monoclinic Ba<sub>3</sub>Ca<sub>6</sub>Pu<sub>3</sub>V<sub>2</sub>Co<sub>3</sub>O<sub>23</sub> [P2<sub>1</sub>, #4]; ML-r2SCAN+U+rVV10 and PBEsol+U; static dielectric constant: 21
cubic Na<sub>2</sub>LiMnH<sub>6</sub> [Fm-3m, #225]; ML-DFT-r2SCAN; static dielectric constant: 10
NaTl2Cr4Se4I2Br5 [P-1]; ML-r2SCAN and r2SCAN+rVV10; static dielectric constant: 13
LiAgRe2O8 [C2/m]; ML-DFT-r2SCAN; static dielectric constant: 7
SrHg7Zn8S16 [P1]; ML-DFT-r2SCAN; static dielectric constant: 14
monoclinic Ag<sub>2</sub>CdSnSe<sub>4</sub> [Pc, #7]; ML-r2SCANh; static dielectric constant: 10
Rb2CdSiSe12S [C2]; ML-r2SCAN and r2SCAN+rVV10; static dielectric constant: 9
rhombohedral Ba<sub>3</sub>YRhO<sub>6</sub> [R-3c, #167]; ML-DFT-r2SCAN; static dielectric constant: 15
monoclinic Ag<sub>2</sub>SiTeSe<sub>2</sub> [P2<sub>1</sub>/c, #14]; ML-r2SCAN and r2SCAN+rVV10; static dielectric constant: 11
orthorhombic BaCaZnAs<sub>2</sub> [Cmc2<sub>1</sub>, #36]; ML-r2SCAN and r2SCAN+rVV10; static dielectric constant: 17
orthorhombic Ca<sub>3</sub>ScAlSb<sub>4</sub> [Pnma, #62]; ML-r2SCAN+rVV10; static dielectric constant: 19
orthorhombic Mg<sub>4</sub>Te<sub>3</sub>O [Pmm2, #25]; ML-r2SCAN and r2SCAN+rVV10; static dielectric constant: 9